Surrogate-model predictions

## P21/c NdS2(010) on Cmme Pb2OClF(010)
surrogate r2SCAN+rVV10 results
work of separation: 0.7 J/m²

## Im-3m V(111) on I222 Ag2BaSnSe4(010)
surrogate r2SCAN+rVV10 results
remark: this method failed a lab check: work of separation
work of separation: 2.8 J/m²

## Pm-3m RbGeI3(100) on F-43m BeTe(100)
surrogate r2SCAN+rVV10 results
work of separation: 0.7 J/m²

## Tb(0001) on RuAl2(001)
surrogate r2SCAN+rVV10 results
remark: this method failed a lab check: work of separation
work of separation: 3.1 J/m²

## YCu5(0001) on BaMg2Bi2(0001)
surrogate r2SCAN+rVV10 results
remark: this method failed a lab check: work of separation
work of separation: 2 J/m²

## Os(0001) on Ti5Si3(10−10) (Mn5Si3 structure)
surrogate r2SCAN+rVV10 results
remark: this method has passed no lab check, and failed one on pairs that react
work of separation: 5.5 J/m²

## Ag(111) on NbRu(101)
surrogate r2SCAN+rVV10 results
work of separation: 2.9 J/m²

## ZrS(001) on Ag(100)
surrogate r2SCAN+rVV10 results
work of separation: 1 J/m²

## F-43m ZnTe(110) on I-42d CuInSe2(101)
surrogate r2SCAN+rVV10 results
work of separation: 0.3 J/m²

## PrH2(111) on Au(111)
surrogate r2SCAN+rVV10 results
work of separation: 2.1 J/m²

## In(101)/SrVO3(110) stack
surrogate r2SCAN+rVV10 results
remark: this method has passed no lab check, and failed one on pairs that react
work of separation: 0.6 J/m²

## Ni2B(110) on InPS4(100)
surrogate r2SCAN+rVV10 results
remark: this method failed a lab check: work of separation
work of separation: 2 J/m²

## Cr5B3(101) on Ta2C(01-11)
surrogate r2SCAN+rVV10 results
work of separation: 5.2 J/m²

## P213 CoSi(111) on Fd-3m YIr2(111)
surrogate r2SCAN+rVV10 results
work of separation: 3.6 J/m²

## InTe(100) on AlB2(10-12)
surrogate r2SCAN+rVV10 results
work of separation: 0.9 J/m²

## AlInAs2(001) [zincblende (100)] on GaAs(110)
surrogate r2SCAN+rVV10 results
work of separation: 0.8 J/m²

## AlGaAs2(100) [zincblende (110)] on FeP2(010)
surrogate r2SCAN+rVV10 results
work of separation: 1.2 J/m²

## TiAl(110) on Pt3Ge2(001)
surrogate r2SCAN+rVV10 results
work of separation: 3 J/m²

## Ni(100) on Rh(111)
surrogate r2SCAN+rVV10 results
work of separation: 4.6 J/m²

## Ti3Se4(11-20) on ZrSiS(001)
surrogate r2SCAN+rVV10 results
work of separation: 0.5 J/m²

## Ccce AuSn4(110) on Pm-3m BaSnO3(100)
surrogate r2SCAN+rVV10 results
remark: this method failed a lab check: work of separation
work of separation: 1.2 J/m²

## Nb5Si3(101) on Li(110)
surrogate r2SCAN+rVV10 results
work of separation: 2 J/m²

## Fm-3m ErSb(100) on Fm-3m Au(100)
surrogate r2SCAN+rVV10 results
work of separation: 1.8 J/m²

## Sr(001) on N-ended TaN(10−12) (tungsten carbide structure)
surrogate r2SCAN+rVV10 results
remark: this method has passed no lab check, and failed one on pairs that react
work of separation: 2 J/m²

## BiO2(100) on AlNbO4(20-1)
surrogate r2SCAN+rVV10 results
work of separation: 0.6 J/m²

## SrRuO3(010) on Mo(111)
surrogate r2SCAN+rVV10 results
work of separation: 4.5 J/m²

## Fm-3m PaAs(100) on P63/mmc Hf(10-11)
surrogate r2SCAN+rVV10 results
work of separation: 2.7 J/m²

## InTe(110) on LaYO3(001)
surrogate r2SCAN+rVV10 results
remark: this method failed a lab check: work of separation
work of separation: 1.2 J/m²

## Cu(001)/La2SiO5(100) stack
surrogate r2SCAN+rVV10 results
remark: this method failed a lab check: a work of adhesion's change between two substrates
work of separation: 1.1 J/m²

## P63/mmc Hf(10-11) on I-42m Cu2CdSnS4(001)
surrogate r2SCAN+rVV10 results
remark: this method failed a lab check: work of separation
work of separation: 3.1 J/m²

## SrGa4O7(110) on LaSeF(10-14)
surrogate r2SCAN+rVV10 results
work of separation: 1.3 J/m²

## PaAs2(001) on Ga(111)
surrogate r2SCAN+rVV10 results
work of separation: 1.2 J/m²